Machine-learning estimates, not calculations

Q: What does ML-predicted HSE give for an yttrium atom occupying a titanium lattice site next to a zirconium atom occupying a titanium lattice site in tetragonal SrTiO$_3$?
A: The E$_{bind}$ (positive if bound) for (Y$_\text{Ti}$–Zr$_\text{Ti}$) (q = -1) formed from Y$_\text{Ti}$ (q = -1) + Zr$_\text{Ti}$ (q = 0) is -0.2 eV.

Q: What does ML-HSE give for a magnesium atom occupying an aluminum lattice site next to a sodium atom occupying an aluminum lattice site in sapphire (Al$_2$O$_3$)?
A: The E$_{bind}$ (positive if bound) for (Mg$_\text{Al}$–Na$_\text{Al}$) (q = 0) formed from Mg$_\text{Al}$ (q = -1) + Na$_\text{Al}$ (q = +1) is 0.89 eV.

Task: estimate the estimated HSE result for a lithium atom occupying a zinc lattice site next to an iron interstitial in cubic ZnSe.
Answer: E$_{bind}$ (positive if bound) for E$_F$ = E$_v$ + E$_g$/2 0.66 eV

Q: What does ML-estimated HSE give for a vacancy of O next to interstitial Ni in monoclinic HfO2 (P21/c)?
A: The E$_{bind}$ (positive if bound) for Fermi level at the host's own trapped hole's level is -1.52 eV.

Q: What does ML-HSE give for a tungsten atom occupying a zirconium lattice site next to a cobalt interstitial in monoclinic ZrO$_2$?
A: The E$_{bind}$ (positive if bound) for (W$_\text{Zr}$–Co$_\text{i}$) (q = -2) formed from W$_\text{Zr}$ (q = -1) + Co$_\text{i}$ (q = -1) is 0.73 eV.

Q: What does estimated HSE give for Bi on Si's site next to Li on Si's site in diamond cubic Si (Fd-3m)?
A: The E$_{bind}$ (positive if bound) for neutral pair from neutral constituents is 1.92 eV.

Task: estimate the ML-predicted HSE result for an arsenic atom occupying a sulfur lattice site next to a tellurium atom occupying a sulfur lattice site in molybdenite (MoS$_2$) (P6$_3$/mmc, No. 194).
Answer: E$_{bind}$ (positive if bound) for (As$_\text{S}$–Te$_\text{S}$) (q = 0) formed from As$_\text{S}$ (q = 0) + Te$_\text{S}$ (q = 0) 0.05 eV

Q: What does ML-predicted HSE give for an oxygen atom occupying a phosphorus lattice site next to an yttrium atom occupying a gallium lattice site in zinc-blende GaP (F$\bar{4}$3m, No. 216)?
A: The E$_{bind}$ (positive if bound) for (O$_\text{P}$–Y$_\text{Ga}$) (q = -1) formed from O$_\text{P}$ (q = -1) + Y$_\text{Ga}$ (q = 0) is 1.12 eV.

Q: What does ML-HSE give for N on O's site next to interstitial Cr in HfZrO4 (Pc) (an ordered alloy)?
A: The E$_{bind}$ (positive if bound) for (N$_\text{O}$–Cr$_\text{i}$) (q = +3) formed from N$_\text{O}$ (q = 0) + Cr$_\text{i}$ (q = +3) is 1.3 eV.

Q: What does estimated HSE give for a magnesium atom occupying a silicon lattice site next to a copper interstitial in alpha-quartz SiO$_2$?
A: The E$_{bind}$ (positive if bound) for (Mg$_\text{Si}$–Cu$_\text{i}$) (q = +1) formed from Mg$_\text{Si}$ (q = 0) + Cu$_\text{i}$ (q = +1) is 2.98 eV.

Q: What does ML-estimated HSE give for a lutetium atom occupying a hafnium lattice site next to a nitrogen atom occupying an oxygen lattice site in HfSiO$_4$ (I4$_1$/amd, No. 141)?
A: The E$_{bind}$ (positive if bound) for (Lu$_\text{Hf}$–N$_\text{O}$) (q = -1) formed from Lu$_\text{Hf}$ (q = -1) + N$_\text{O}$ (q = 0) is 0.02 eV.

Task: estimate the ML-estimated HSE result for a silicon atom occupying a gallium lattice site next to a carbon interstitial in β-Ga$_2$O$_3$ (C2/m, No. 12).
Answer: E$_{bind}$ (positive if bound) for (Si$_\text{Ga}$–C$_\text{i}$) (q = +1) formed from Si$_\text{Ga}$ (q = +1) + C$_\text{i}$ (q = 0) 0.16 eV